{"compound": "Nd3Zn4Co8AgAu2", "space_group": "P2/m, monoclinic", "method": "ML-DFT-r2SCAN", "bulk elastic modulus [GPa]": 111}